Rough figures, taken from calculations and perturbed at random

- monoclinic hafnium oxide, pair made of a missing O atom and a substitutional F impurity at the O site: approximate HSE06 transition level above valence band (+3/+2) 3.57 eV